Throughout this document, values are a machine-learned model's estimates of what the named functional would produce, not calculations or measurements. Some random noise has been added.

We consider lanthanum on the indium site paired with the gallium vacancy in CuAu-I ordered As2GaIn (P-4m2, #115, an ordered alloy), for which the ML-predicted HSE06 binding energy (positive if bound) for neutral defects is about 1.12 eV.
Result for Bi on Se's site next to C on W's site in 2H-WSe2 (P63/mmc), ML-predicted HSE06 level, binding energy (positive if they attract) (between neutral defects): 1.2 eV.
The short answer is that the ML-predicted HSE06 binding energy for neutral defects (isolated defects minus complex) for Mn on N's site next to Sn on Si's site in Si2N2O (Cmc21) is about 1.1 eV.
The ML-predicted HSE06 functional places the association energy (energy cost of separating the pair) for neutral pair from neutral constituents for chromium substituting for silicon next to selenium substituting for carbon in 4H-SiC at about 3.1 eV.
With exchange and correlation described by ML-predicted HSE06, the neutral binding energy (referenced to the two isolated neutral defects, positive if pairing is favoured) for the nearest-neighbour configuration of an adsorbed Ag atom and one Sc atom adsorbed on the sheet in 1L WSe2 is 2.0 eV.
With ML-predicted HSE06, the pair binding energy for neutral pair from neutral constituents (> 0 is attractive) for the complex formed by a selenium-on-oxygen substitution and the zirconium interstitial in monoclinic IGZO (P2/m, an ordered alloy) is -0.5 eV.
Result for an interstitial Co atom paired with an interstitial S atom (Co_i–S_i) in diamond (C), ML-predicted HSE06 level, binding energy (positive if they attract) (between neutral defects): 6.2 eV.
Using ML-predicted HSE06, we find that the pair binding energy (neutral defects, positive if bound) for interstitial Co next to interstitial Pd in 3C-SiC (F-43m) is about 2.1 eV.
Our ML-predicted HSE06 estimate of the pair binding energy (neutral pair from neutral constituents, positive means attraction) for Ta on the Ga site complexed with the W interstitial in alpha-GaN is about 0.6 eV.
